Machine-learning estimates, not calculations

ML-predicted r2SCAN+rVV10 gives orthorhombic Nb₃B₄ (001)/cubic Ta₃Al₂C (100) an ideal work of separation (W_sep) of 5.26 J/m^2.

ML-predicted r2SCAN+rVV10 predicts that P6/mmm MgB2(0001) on Pnma BaI2(100) (remark: this method failed a lab check: work of separation) has an ideal work of separation (W_sep) of 0.52 J/m^2.

ML-predicted r2SCAN+rVV10 gives orthorhombic IrGe (101)/bcc Nb (110) an ideal work of separation (W_sep) of 4.49 J/m^2.

ML-predicted r2SCAN+rVV10 gives defect chalcopyrite ZnAl₂Se₄ (100)/tetragonal Cu₂ZnSnSe₄ (100) an ideal work of separation (W_sep) of 1.62 J/m^2.